Estimates for ideal, clean interfaces

rhombohedral KDyS2 (10-14) deposited on trigonal Te (10-10) by surrogate r2SCAN+rVV10 => work of separation per unit area 0.36 J/m^2
fluorite-type PtIn2 (110) deposited on orthorhombic Ir2Si (001) by surrogate r2SCAN+rVV10 => work of separation per unit area 2.62 J/m^2
trigonal HfS2 (0001) deposited on trigonal Ge2As2Te5 (0001) by surrogate r2SCAN+rVV10 => work of separation per unit area 0.28 J/m^2
hexagonal Ta5N6 (10-10) deposited on fcc Th (100) by surrogate r2SCAN+rVV10 => work of separation per unit area 4.06 J/m^2
Fm-3m HgPo(110) on I4/mmm TiGa3(112) by surrogate r2SCAN+rVV10 => work of separation per unit area 1.42 J/m^2
C2/m Pt3Si(10-1) on Pm-3m ZrRh3(100) by surrogate r2SCAN+rVV10 => work of separation per unit area 4 J/m^2
B20 PdGa (110) deposited on tetragonal Na2HgO2 (110) by surrogate r2SCAN+rVV10 (remark: this method failed a lab check: work of separation) => work of separation per unit area 1.08 J/m^2
P63/m Ti3Se4(10-10) on Pnma Ni2Si(001) by surrogate r2SCAN+rVV10 => work of separation per unit area 2.16 J/m^2
MoSi2-type TaNi2 (110) deposited on rhombohedral NaHoS2 (0001) by surrogate r2SCAN+rVV10 (remark: this method failed a lab check: work of separation) => work of separation per unit area 1.05 J/m^2
orthorhombic CaNb2O4 (100) deposited on cubic CoCr2O4 (100) by surrogate r2SCAN+rVV10 => work of separation per unit area 1.98 J/m^2
R-3m Pt2Te3(0001) on Cmcm TiSi2(021) by surrogate r2SCAN+rVV10 => work of separation per unit area 0.75 J/m^2
Sb (0001) on B-ended ReB2 (0001) (rhenium diboride type) by surrogate r2SCAN+rVV10 (remark: this method has passed no lab check, and failed one on pairs that react) => interface separation energy 0.47 J/m^2
C15 YNi2 (111) deposited on hexagonal Al5C3N (0001) by surrogate r2SCAN+rVV10 (remark: this method failed a lab check: work of separation) => work of separation per unit area 2.1 J/m^2
tetragonal Sm2O2Te (101) deposited on rhombohedral MgAl2Se4 (0001) by surrogate r2SCAN+rVV10 => work of separation per unit area 0.37 J/m^2
Al (001) on ScN (001) (rock salt type) by surrogate r2SCAN+rVV10 (remark: this method failed its lab check) => interface separation energy 1.1 J/m^2
cubic VN (100) deposited on cubic InP (110) by surrogate r2SCAN+rVV10 (remark: this method failed a lab check: work of separation) => work of separation per unit area 0.85 J/m^2